Cu4 Fe2 Ni3 Pr3 (P42/mcm)
functional: ML-DFT (r2SCAN)
remark: 4f moments left out
largest site-resolved magnetic moment: 2.89 Bohr magnetons